# Properties predicted by machine learning for known or invented materials (not simulated directly)

MnI2Pt6 (C2/m, No. 12) by ML-r2SCAN meta-GGA -> mean atomic volume 20.4 A^3/atom
Bi4MgTe7 (P-3m1) by ML-HSE06+D3 -> mean atomic volume 31.4 A^3/atom
Sr2LuScAl3Ru (P4/mmm, No. 123) by ML-r2SCAN meta-GGA -> mean atomic volume 25.6 A^3/atom
ScCu3Al2 (P-3m1, No. 164) by ML-r2SCAN meta-GGA -> mean atomic volume 14.2 A^3/atom
Be6SiC4 (Amm2, No. 38) by ML-r2SCAN+rVV10 -> mean atomic volume 7.78 A^3/atom
InYS (C2/m) by ML-r2SCAN+U -> mean atomic volume 25.5 A^3/atom
K2AgBiS3 (P213, No. 198) by ML-r2SCAN+rVV10 -> mean atomic volume 27.8 A^3/atom
LiMnS2 (Cm, No. 8) by ML-r2SCAN meta-GGA -> mean atomic volume 16.7 A^3/atom